Q: What does ML-r2SCAN+rVV10 give for amorphous W15In9Se76 (remark: a learned potential made the glass)?
A: The density is 5.34 g/cm³.

Task: estimate the ML-r²SCAN result for Fe–Co–P metallic glass (71 at.% Fe, 6 at.% Co and 23 at.% P) (remark: a learned potential made the glass).
Answer: density 7.14 g/cm³

Q: What does ML-r2SCAN+rVV10 give for a-Y–As–S (6 at.% Y, 10 at.% As and 84 at.% S) (remark: a learned potential made the glass)?
A: The density is 2.48 g/cm³.

Task: estimate the ML-r2SCAN+rVV10 result for a-Nb–As–P–Se (37 at.% Nb, 11 at.% As, 28 at.% P and 24 at.% Se) (remark: a learned potential made the glass).
Answer: density 5.66 g/cm³

Task: estimate the ML-r2SCAN+rVV10 result for a-Ag–Sb–S (19 at.% Ag, 35 at.% Sb and 46 at.% S) (remark: a learned potential made the glass).
Answer: density 5.16 g/cm³

Q: What does ML-r2SCAN+rVV10 give for a-Al-Ca-Si-O-N (cation ratio Al:Ca:Si = 52:26:22, N/(N+O) = 0.92) (remark: a learned potential made the glass)?
A: The density is 3.03 g/cm³.

Task: estimate the ML-r2SCAN+rVV10 result for a-Zr-Al-O-N (cation ratio Zr:Al = 82:18, N/(N+O) = 0.08) (remark: a learned potential made the glass).
Answer: density 5.20 g/cm³

Q: What does ML-r²SCAN give for amorphous Zr69P16Pb10B5 (remark: a learned potential made the glass)?
A: The density is 6.85 g/cm³.